GeCO4 (F-43m) | ML-r2SCAN+rVV10 | CBM effective mass: 0.63 m0
RhAlI4 (I-4) | ML-r2SCAN+rVV10 | CBM effective mass: 2.09 m0